# Estimates from a network trained on simulations

Calculations on amorphous Si53K26Zn21 oxide with ML-r²SCAN+rVV10 (remark: a learned potential made the glass) yield a density (d) of 2.68 g/cc.
With ML-r²SCAN, we obtain for CoNi₂Ta (Pmmn) an estimated band-gap energy of 0.00 eV.
With ML-r²SCAN, we obtain for ScNiGa2 (Cmcm) a shear modulus of 69 GPa.
Calculations on melt-quenched amorphous silicon scandium oxynitride (Sc/(Si+Sc) = 0.16, N/(N+O) = 0.32) with ML-r²SCAN (remark: a learned potential made the glass) yield a formation energy E_f of -2.34 eV atom⁻¹.
With ML-r²SCANh, we obtain for AsO₃Sb (P2₁/c) (remark: without LO-TO splitting) a highest phonon wavenumber at q = 0 (without LO–TO splitting) of 822 1/cm.
With ML-r²SCAN+rVV10 with HSE06 band edges, we obtain for the ML WS₂/Ni(100) interface (remark: this method failed a lab check) an n-SBH of 0.86 eV.
With ML-r²SCAN, we obtain for Mg8Rh2Ga (Cm) an unscreened plasma frequency of 4.34 eV.
With ML-r²SCAN+rVV10, we obtain for Li₂S(111) covered by BaZnO₂(101̄0) (remark: this method failed a lab check) a work per unit area to separate the interface into two free surfaces of 1.21 J m⁻².
Calculations on Ba₄P₄Si(1 1 2) surface (P4₂/nmc) (from the bulk band edges) with ML-HSE yield an IP of 2.76 eV.
Calculations on O₃₂Sn₁₅Ti (Fmmm) with ML-r²SCAN yield a shear modulus of 99 GPa.
With ML-r²SCAN+rVV10, we obtain for Cr(110) on KCl(110) (rock salt structure) (remark: this method failed a lab check) a reversible work per unit area to separate the interface into two free surfaces of 0.59 J m⁻².
With ML-r²SCAN, we obtain for a-Co₀.₅₅Ni₀.₂₃Ga₀.₁₄B₀.₀₈ (remark: a learned potential made the glass) a density (d) of 8.61 g/cc.
Calculations on Ag(001) on NbC(110) with ML-r²SCAN+rVV10 (remark: this method failed a lab check) yield a reversible work per unit area to separate the interface into two free surfaces of 2.40 J m⁻².
With ML-r²SCAN, we obtain for BaCuBi (P63/mmc) (remark: without LO-TO splitting) a highest phonon wavenumber at q = 0 (without LO–TO splitting) of 145 1/cm.
With ML-r²SCAN, we obtain for CuO₅PY₂ (P1̄) (remark: without LO-TO splitting) a highest phonon wavenumber at q = 0 (without LO–TO splitting) of 1022 1/cm.
With ML-r²SCAN, we obtain for K2Na2Hg2TeI12 (P31) a r2SCAN high-frequency relative permittivity of 4.67.
With ML-r²SCAN, we obtain for a dilute Y solute in Ni (Fm-3m) an impurity solution energy relative to its pure element of 0.74 eV.
With ML-r²SCAN, we obtain for O₅Pr₂Si(0 1 1) surface (P2₁/c) a surface energy σ of 0.94 J m⁻².
With ML-r²SCAN, we obtain for Al₃CoGd₂ (R3̄m) a formation energy from the elements of -0.47 eV atom⁻¹.
Calculations on Ga₅Ir₆Ti (Immm) with ML-r²SCAN yield a compression modulus of 245 GPa.
Calculations on Al₂BeO₄(0 1 0) surface (Pc) with ML-r²SCAN yield a surface energy σ of 1.84 J m⁻².
Calculations on PbTiO3/BiAl0.25Sc0.75O3 on K0.5Ag0.5Ta0.5Nb0.5O3(001) with an ML model of a dielectric-dependent hybrid + spin-orbit coupling (remark: this method failed a lab check) yield a conduction band discontinuity ΔEc (positive if higher in the second layer) of 0.85 eV.
With ML-r²SCAN, we obtain for amorphous Ti74B14Ni12 (remark: a learned potential made the glass; the modulus is about 15% above a fully relaxed glass's) a Young's modulus of 113 GPa.
With ML-r²SCAN, we obtain for Al₉CuLa₂Mg₉ (Cmcm) an unscreened plasma frequency of 3.06 eV.
Calculations on the ML HfSe₂/VTe₂ interface with ML-r²SCAN+rVV10 yield a work of separation without relaxation of 0.27 J m⁻².
Calculations on Au with Ti in solid solution (850 K) with ML-r²SCAN yield a ΔG_seg (bulk → GB) of -0.12 eV.
Calculations on the YTe/c-BN(110) interface with ML-r²SCAN with HSE06 band edges (remark: this method failed a lab check) yield an n-SBH of 2.06 eV.
With ML-HSE, we obtain for CsTe2PdP4 (P4/mmm) an estimated band-gap energy of 0.00 eV.
With ML-r²SCAN+U+rVV10, we obtain for AgBr₃V (R3̄) an estimated band-gap energy of 2.24 eV.
Calculations on a substitutional F impurity at the Se site in Na₂PtSe₂ (Cmc2₁) (in the growth that favours it most) with ML-r²SCAN with HSE06 band edges (remark: further charges may be stable) yield a formation energy with the Fermi level at midgap of 2.37 eV.
With ML-r²SCANh, we obtain for O₇TeThW (P2₁/c) a formation energy from the elements of -2.51 eV atom⁻¹.
Calculations on B₃BeGaO₇(112̄0) surface (P6₃mc) with ML-RPBE yield a DFT-RPBE adsorption energy E_ads of H of 0.73 eV.